- monoclinic Co₂BiYSe₅ in #8: ML-r2SCAN+rVV10 shifted to the HSE06 gap direct absorption onset at α = 1 μm⁻¹ 1.94 eV
- orthorhombic Al₂InSe₃ in #63: ML-r2SCAN+rVV10 shifted to the HSE06 gap direct absorption onset at α = 1 μm⁻¹ 2.18 eV
- HBr in Cmcm: ML-r2SCAN+rVV10 shifted to the HSE06 gap direct absorption onset at α = 1 μm⁻¹ 6.06 eV
- triclinic C₂₂H₃₄MnN₆O₁₂ in #2: ML-r2SCAN+rVV10 shifted to the HSE06 gap direct absorption onset at α = 1 μm⁻¹ 3.53 eV